zirconium tantalum telluride (Zr$_{2}$TaTe$_{6}$) (C2/m), Te vacancy diffusion, path: the easiest by ML-r2SCAN+rVV10 on a learned potential's paths => migration barrier 1.20 eV
calcium mercury zinc selenide (Ca$_{2}$HgZn$_{2}$Se$_{5}$) (I$\bar{4}$m2) by ML-r2SCAN+rVV10 => electron band mass 0.198 m0
monolayer PtTe$_{2}$ contacted by Mg(0001) by ML-r2SCAN+rVV10 with HSE06 band edges (remark: this method failed a lab check) => n-type SBH 0.85 eV
V$_{2}$AlC(0001)/Pb$_{2}$ZrTiO$_{6}$(110) [perovskite (100)] interface by ML-r2SCAN+rVV10 (remark: this method failed a lab check) => work of separation W$_{sep}$ 2.81 J/m2
Ca$_{4}$Tc$_{2}$PtBr$_{2}$O$_{12}$ (P$\bar{1}$) by ML-r2SCAN => effective mass of a hole (m*$_{h}$) 3.3 m0
sodium uranium oxide (Na$_{4}$UO$_{5}$) (I4/m), Na-site Mg, in the growth that favours it most by ML-r2SCAN with HSE06 band edges (remark: further charges may be stable) => energy of defect formation with the Fermi level at the gap centre -0.20 eV
potassium tantalum nitride (K$_{3}$Ta$_{4}$N$_{8}$) (P$\bar{4}$) by ML-r2SCAN => free-carrier plasma frequency 1.15 eV
monolayer WSi$_{2}$N$_{4}$ contacted by Ag(111) by ML-r2SCAN+rVV10 => work of adhesion W$_{adh}$ for rigid separation 0.45 J/m2